Approximate values from a learned model for real and hypothetical materials.

- junction between β-Al0.25In0.25Ga1.5O3 and β-AlGa0.75In0.25O3, strained to β-Al0.5Ga1.5O3 (001): an ML model of a dielectric-dependent hybrid with spin–orbit coupling (remark: this method failed a lab check) valence band offset of β-Al0.25In0.25Ga1.5O3 with respect to β-AlIn0.25Ga0.75O3 0.16 eV
- bcc cesium(110)/cubic potassium zinc fluoride (100) interface: ML-r²SCAN+rVV10 with HSE06 band edges (remark: this method failed a lab check) n-type Schottky barrier 0.51 eV
- Al32BiAs31 (P-43m, no. 215): ML-r²SCAN+rVV10 valence-band hole effective mass 0.66 m₀
- a-Pr0.8Al0.2O1.5/4H-SiC heterojunction: ML-r²SCAN with hybrid band edges (remark: a learned potential made the glass; this method failed a lab check; 4f levels left out) conduction band offset (CBO, Pr0.8Al0.2O1.5 relative to 4H-SiC) 0.31 eV
- YIr2 contact to aluminum nitride (000-1): ML-r²SCAN with HSE06 band edges (remark: this method failed a lab check) n-type Schottky barrier 1.67 eV
- C7H10B2O5 (P-1, no. 2): ML-HSE06 predicted energy band gap 4.84 eV
- MgNbO2N (Pmc21, no. 26): ML-r2SCAN valence-band hole effective mass 1.51 m₀
- ZrRh3 on BP(001): ML-r2SCAN areal energy density of the interface 0.81 J m⁻²